Learned estimates of DFT results for possibly hypothetical materials (not first-principles results).

With ML-r²SCAN with HSE06 band edges, we obtain for the c-BN (001)–Ta3B4 interface (remark: this method failed a lab check) an n-type Schottky barrier of 2.9 eV. With ML-r²SCAN+rVV10 with HSE06 band edges, we obtain for tetragonal Hg2GeSe4 (001)/hexagonal MoSe2 (0001) a valence band offset Ev(Hg2GeSe4) − Ev(MoSe2) of -0.2 eV. Calculations on RbSrMn3Cr2O11 (space group Cm) with ML-HSE06 yield an estimated Eg of 1.8 eV. With ML-r²SCAN, we obtain for Fr2SiP2 (space group P2_13) a lattice contribution to the thermal conductivity at room temperature (directional average, single isotope per element, r2SCAN + BTE) of 0.5 W m⁻¹ K⁻¹. Calculations on the (101) face of hafnium diphosphide (HfP2) (space group I4/mcm) with ML-r²SCAN yield a work function Φ of 4.8 eV. Calculations on melt-quenched amorphous Si-Zr-O-N (cation ratio Si:Zr = 92:8, N/(N+O) = 0.72) with ML-r²SCAN+rVV10 (remark: a learned potential made the glass) yield a gravimetric density of 3.2 g cm⁻³. With ML-r²SCAN+rVV10, we obtain for melt-quenched amorphous YLaZrOx (Y:La:Zr = 58:22:20) (remark: a learned potential made the glass) a gravimetric density of 5.4 g cm⁻³. With ML-RPBE, we obtain for the (101) surface of AuAlTe2 (space group Cc) a H adsorption energy (RPBE) of 0.2 eV. Calculations on Rb2MgSnS4 (space group I-4) with ML-r²SCAN (remark: without LO-TO splitting) yield a highest optical phonon frequency at Γ of 386 1/cm. Calculations on the HfSiP (112) surface (space group Pnma) with ML-r²SCAN+rVV10 yield a work function Φ of 4.3 eV. Calculations on a neutral vacant Sn site (VSn) in La9Cu5Sn4Se13 (space group R-3) (Sn-rich regime) with ML-r²SCAN+rVV10 yield a formation enthalpy of 0.7 eV. Calculations on the (10-15) surface of SrNb4Al6Cu3 (space group P312) with ML-r²SCAN+rVV10 yield a γ_surf of 1.8 J/m^2. With ML-r²SCAN with HSE06 band edges, we obtain for As vacancy in Be2SnAs6 (space group C2/m) (remark: further charges may be stable) a (0/−1) thermodynamic transition level above the valence band edge of 0.3 eV. With ML-r²SCAN, we obtain for a neutral vacant B site (VB) in rubidium triborate (RbB3O5) (space group P2_12_12_1) (B-rich regime) a formation enthalpy of 9.1 eV. Calculations on the Fe5Pt4 (107) surface (space group I4/mmm) with ML-r²SCAN yield a work function Φ of 4.8 eV. Calculations on a neutral vacant Ni site (VNi) in Hf2NiSi (space group P2_1/m) (Ni-rich regime) with ML-r²SCAN yield a formation enthalpy of 2.1 eV. With ML-r²SCAN, we obtain for melt-quenched amorphous Al-Si-Sc-Zr-O-N (cation ratio Al:Si:Sc:Zr = 69:15:12:4, N/(N+O) = 0.25) (remark: a learned potential made the glass) a DC dielectric constant of 10. Calculations on a film of Cu3Au (111) on TiO2 (001) (brookite structure) with ML-r²SCAN+rVV10 (remark: this method failed a lab check) yield an interfacial cleavage energy of 0.9 J/m^2. With ML-r²SCAN with HSE06's shift, we obtain for melt-quenched amorphous Al–P–Se–S (44 at.% Al, 10 at.% P, 20 at.% Se and 26 at.% S) (remark: a learned potential made the glass; this method failed a lab check) an estimated Eg (Tauc) of 2.6 eV. With an ML model of a dielectric-dependent hybrid+SOC, we obtain for β-Al1.25In0.5Ga0.25O3/β-(AlxGa1−x)2O3 (x = 0.25) on a (010) β-Al1.5In0.25Ga0.25O3 substrate (remark: this method failed a lab check) a conduction band offset Ec(β-Al0.5Ga1.5O3) − Ec(β-Al1.25In0.5Ga0.25O3) of 0.2 eV. Calculations on Al alloyed with Ir (T = 500 K) with ML-r²SCAN yield a Gibbs free energy of grain boundary segregation of -0.6 eV. With ML-r²SCAN, we obtain for a Fe3Y gate electrode on HfSiO4 (remark: a learned potential made the glass; this method failed a lab check) a Φm,eff of 3.8 eV. With ML-HSE06, we obtain for a Fe dopant on a Sn site (FeSn) in tin disulfide (SnS2) (space group P6_3mc) (remark: further charges may be stable) a (0/−1) thermodynamic transition level above the valence band edge of 1.3 eV. With ML-r²SCAN, we obtain for Ba2SrZn2 (space group Cmmm) a plasma energy ħω_p of 3.0 eV. Calculations on Y8Sc7InO24 (space group Imma) with ML-HSE06 yield an electronic part of the relative permittivity (εel) of 3.8. Calculations on Hf2ThO6 (space group P2_1/c) with ML-r²SCAN yield a low-frequency dielectric constant of 24. With ML-HSE06, we obtain for melt-quenched amorphous Si-Y-Al-O-N (cation ratio Si:Y:Al = 66:23:11, N/(N+O) = 0.2) (remark: a learned potential made the glass) an estimated electronic gap counting tail states of 4.8 eV. Calculations on melt-quenched amorphous Si-Y-Ti-O-N (cation ratio Si:Y:Ti = 68:23:9, N/(N+O) = 0.21) with ML-r²SCAN (remark: a learned potential made the glass) yield an E_form of -2.7 eV per atom. With ML-r²SCAN, quasi-harmonic to first order, we obtain for TiAu2Tl (space group P6_3/mmc) an average linear CTE at room temperature (r2SCAN) of 16 ppm/°C. With ML-r²SCAN, we obtain for the LaPt3 (213) surface (space group I4/mmm) a work function Φ of 3.7 eV. Calculations on Sc migration by the vacancy mechanism in ScGaN2 (space group P212121) (charge: 3, path: the easiest) with ML-HSE06 on a learned potential's paths yield a migration energy barrier of 1.5 eV. With ML-r²SCAN+rVV10, we obtain for monolayer antimonene on Pt(100) an unrelaxed W_sep of 2.4 J/m^2.